Machine-learning estimates, not calculations

ML-predicted HSE06 predicts that the 1NN complex of the O vacancy with the B-on-Hf substitution in Hf0.5Zr0.5O2 in hafnia's polar orthorhombic form, with Hf and Zr in alternate (001) planes (remark: shallow levels aren't counted) has an energy of the +1/-1 transition above the valence band top of 4.33 eV.
ML-estimated HSE06 predicts that Ti on the Hf site next to an extra, interstitial Cu atom in m-HfO2 (remark: shallow levels aren't counted) has a position of the +3/+2 level above the VBM of 0.71 eV.
estimated HSE06 gives O on S's site next to interstitial N in bulk 2H-WS2 (remark: shallow levels aren't counted) an energy of the 0/-1 transition above the valence band top of 0.92 eV.
estimated HSE06 gives interstitial Cu with Cd occupying one Ga site as its nearest neighbour in wurtzite GaN (remark: shallow levels aren't counted) a position of the +1/0 level above the VBM of 1.15 eV.
estimated HSE06 gives one Ta atom in place of a host Mo atom and the Be_Mo substitutional defect on neighbouring sites in molybdenite (MoS2) in P63/mmc (remark: shallow levels aren't counted) a -2/-3 charge-state transition energy above the VBM of 1.14 eV.
estimated DFT-HSE06 predicts that vanadium (V, which isn't a vacancy) on Si's site next to interstitial Li in 4H-SiC in P63mc (remark: shallow levels aren't counted) has an E(+2/+1) - E$_{VBM}$ of 0.63 eV.
ML-estimated HSE06 gives a complex of substitutional nickel on the carbon sublattice and a vacancy on the carbon site in C in Fd-3m (remark: shallow levels aren't counted) a ε(-2/-3) − E_V of 4.91 eV.
surrogate HSE06 predicts that a single Sc atom replacing Al and the S_O substitutional defect side by side in rhombohedral LaAlO3 in R-3c (remark: shallow levels aren't counted) has a transition level above valence band (+2/0) of 1.64 eV.
ML-predicted HSE06 predicts that the As_O-C_O complex in α-Al2O3 (remark: shallow levels aren't counted) has a transition level above valence band (+1/0) of 3.74 eV.
ML-HSE06 gives N on the O sublattice directly beside substitutional P on the In site in crystalline InGaZnO4, with Ga and Zn ordered in rows (remark: shallow levels aren't counted) an energy of the +6/+4 transition above the valence band top of 0.72 eV.
surrogate HSE06 predicts that a single Ni atom replacing In and one Mn atom in an interstitial position side by side in cubic InP in F-43m (remark: shallow levels aren't counted) has a ε(+1/0) referenced to the valence band edge of 0.81 eV.
ML-estimated HSE06 gives a single N interstitial paired with Mn occupying one Ga site at nearest-neighbour distance in zinc-blende GaAs in F-43m (remark: shallow levels aren't counted) a 0/-1 charge-state transition energy above the VBM of 0.48 eV.
ML-HSE06 predicts that a nearest-neighbor pair of a Nb_Si substitution and Nb replacing a Hf atom in hafnon (HfSiO4) (remark: shallow levels aren't counted) has a +1/0 charge-state transition energy above the VBM of 4.28 eV.
ML-HSE06 predicts that one P atom in place of a host N atom in the first coordination shell of C on the Al sublattice in wurtzite AlN in P63mc (remark: shallow levels aren't counted) has a transition level above valence band (+3/+1) of 0.68 eV.
ML-estimated HSE06 predicts that a complex of an extra, interstitial chromium atom and a K_i interstitial in quartz-type GeO2 (remark: shallow levels aren't counted) has a +1/0 charge-state transition energy above the VBM of 4.68 eV.
ML-predicted HSE06 predicts that the 1NN complex of N substituting for O with a single Te atom replacing O in alpha-quartz SiO2 in P3221 (remark: shallow levels aren't counted) has a thermodynamic +1/0 level above the valence band of 3.2 eV.
ML-estimated DFT-HSE06 gives a Fe atom occupying a B lattice site paired with vanadium in an interstitial position in c-boron nitride (remark: shallow levels aren't counted) a transition level above valence band (0/-1) of 5.04 eV.
estimated HSE06 gives a Mn atom at an interstitial site beside a V_Zn vacancy in wurtzite ZnO in P63mc (remark: shallow levels aren't counted) a ε(+3/+2) above the valence band maximum of 0.42 eV.
ML-HSE06 predicts that a nearest-neighbor pair of interstitial oxygen and an As_Zr substitution in monoclinic ZrO2 (remark: shallow levels aren't counted) has a transition level for -1/-3 relative to the VBM of 3.51 eV.
surrogate HSE06 gives the Fe-on-Ti substitution with B occupying one Ti site as its nearest neighbour in anatase TiO2 (remark: shallow levels aren't counted) a position of the 0/-1 level above the VBM of 1.3 eV.
estimated HSE06 predicts that a Hf_Be substitution paired with In replacing a Be atom in bromellite (BeO) (remark: shallow levels aren't counted) has a transition level above valence band (+1/0) of 7.04 eV.
estimated HSE06 predicts that cadmium in place of one magnesium atom next to a K_Mg substitution in MgO in Fm-3m (remark: shallow levels aren't counted) has a +1/0 level relative to the VBM of 0.52 eV.
ML-HSE06 gives Pt on the Si sublattice directly beside a single Pd atom replacing Si in c-Si (remark: shallow levels aren't counted) a transition level for +2/+1 relative to the VBM of 0.06 eV.
ML-estimated HSE06 gives Ag on In's site next to Al on In's site in bixbyite In2O3 in Ia-3 (remark: shallow levels aren't counted) a +1/0 level, VBM-referenced of 0.63 eV.